| crystal | symmetry | theory | result |
|---|---|---|---|
| R-3m ScAlCO(01-12) on Pbam PbZrO3(001) | - | ML-r2SCAN+rVV10 | interface dipole 0.73 eV |
| TaNH₂ | Pmmn | ML-DFT (r2SCAN) | distance to the next conduction band 0.78 eV |